ML-DFT-HSE06 predicts that the La2Ti2SiO9(011) surface (space group P21/c, monoclinic) (from the bulk band edges) has a VBM depth below vacuum of 7.65 eV. ML-DFT-r2SCAN gives the Sr3Al2Mo3O6N6(111) surface (space group Ia-3, cubic) (from the bulk band edges) a VBM depth below vacuum of 5.46 eV. ML-DFT-r2SCAN gives the UIn12Hg9B6O39(10-11) surface (space group R32, rhombohedral) (from the bulk band edges) a VBM depth below vacuum of 6.71 eV. ML-DFT-HSE06 predicts that the Ca3In2O6(011) surface (space group Pmc21, orthorhombic) (from the bulk band edges) has a VBM depth below vacuum of 5.80 eV. ML-DFT-HSE06 gives the CaMnF6(11-20) surface (space group R-3m, rhombohedral) (from the bulk band edges) a VBM depth below vacuum of 11.11 eV. ML-DFT-HSE06 gives the SrZnOSe(011) surface (space group P212121, orthorhombic) (from the bulk band edges) a VBM depth below vacuum of 5.36 eV. ML-DFT-r2SCAN gives the Ba4YSbO8(20-1) surface (space group P-1, triclinic) (from the bulk band edges) a VBM depth below vacuum of 3.85 eV. ML-DFT-r2SCAN gives the Ba3Nb4O13(011) surface (space group P-1, triclinic) (from the bulk band edges) a VBM depth below vacuum of 6.18 eV. ML-DFT-HSE06 gives the (100) surface of Ca2MoTc2O12 (space group C2/c) (from the bulk band edges) a VBM depth below vacuum of 8.78 eV. ML-DFT-HSE06 gives the (110) surface of Sn2Ag2N2Se6 (space group C2/m) (from the bulk band edges) a VBM depth below vacuum of 5.50 eV. ML-DFT-HSE06 predicts that the (100) surface of Ba5TiN4Cl2 (space group Amm2) (from the bulk band edges) has a VBM depth below vacuum of 2.40 eV. ML-DFT-HSE06 gives the TeS2(01-18) surface (space group R-3m, rhombohedral) (from the bulk band edges) a VBM depth below vacuum of 5.65 eV. ML-DFT-HSE06 gives the CuAu3F9(111) surface (space group C2221, orthorhombic) (from the bulk band edges) a VBM depth below vacuum of 8.65 eV. ML-DFT-r2SCAN gives the (201) surface of CeYPaO6 (space group Cmmm) (from the bulk band edges) a VBM depth below vacuum of 6.53 eV. ML-DFT-HSE06 predicts that the TcPO2F8(10-1) surface (space group P21/c, monoclinic) (from the bulk band edges) has a VBM depth below vacuum of 10.82 eV. ML-r²SCAN+rVV10 predicts that the Na5GeP3(001) surface (space group Pnma, orthorhombic) (from the bulk band edges) has a VBM depth below vacuum of 2.94 eV. ML-DFT-HSE06 gives the MgBe3Te4(110) surface (space group P-4m2, tetragonal) (from the bulk band edges) a VBM depth below vacuum of 5.67 eV. ML-r²SCAN+rVV10 gives the (110) surface of C14H16TiN6S2 (space group Cmc21) (from the bulk band edges) a VBM depth below vacuum of 5.26 eV. ML-DFT-HSE06 gives the (011) surface plane of La2O2(CO3) (space group Ama2, orthorhombic) (from the bulk band edges) a VBM depth below vacuum of 6.56 eV. ML-DFT-HSE06 gives the SrIrTlH6(10-10) surface (space group P63, hexagonal) (from the bulk band edges) a VBM depth below vacuum of 4.74 eV. ML-DFT-HSE06 predicts that the (101) surface of PbBeS2 (space group Pnma) (from the bulk band edges) has a VBM depth below vacuum of 5.58 eV. ML-DFT-r2SCAN gives the (001) surface of K3RbCe4Cu4S12 (space group P4) (from the bulk band edges) a VBM depth below vacuum of 2.93 eV. ML-r²SCAN+U predicts that the Mg14NiCoO16(211) surface (space group P-43m, cubic) (from the bulk band edges) has a VBM depth below vacuum of 5.00 eV. ML-DFT-r2SCAN gives the trigonal Rb2GeF6(11-23) surface (from the bulk band edges) a VBM depth below vacuum of 9.33 eV. ML-DFT-HSE06 gives the Sr6Bi2AsP(011) surface (space group P21/c, monoclinic) (from the bulk band edges) a VBM depth below vacuum of 3.40 eV. ML-DFT-r2SCAN predicts that the HgFeMoO4(001) surface (space group I-4m2, tetragonal) (from the bulk band edges) has a VBM depth below vacuum of 5.49 eV. ML-DFT-HSE06 gives the RbSH(211) surface (space group I4/m, tetragonal) (from the bulk band edges) a VBM depth below vacuum of 5.20 eV. ML-DFT-HSE06 gives the Fr2RuCl6(01-11) surface (space group P-3m1, trigonal) (from the bulk band edges) a VBM depth below vacuum of 6.84 eV. ML-r²SCAN+rVV10 gives the (100) surface of SnS (space group Pnma) (from the bulk band edges) a VBM depth below vacuum of 4.64 eV. ML-DFT-HSE06 predicts that the FrRb2Cr2Br6Cl3(101) surface (space group P2, monoclinic) (from the bulk band edges) has a VBM depth below vacuum of 7.00 eV. ML-DFT-HSE06 predicts that the Sb4TeSe5(11-20) surface (space group R3m, rhombohedral) (from the bulk band edges) has a VBM depth below vacuum of 4.91 eV. ML-DFT-r2SCAN gives the Ca2TmTaO6(010) surface (space group P21/c, monoclinic) (from the bulk band edges) (remark: 4f levels left out) a VBM depth below vacuum of 6.77 eV.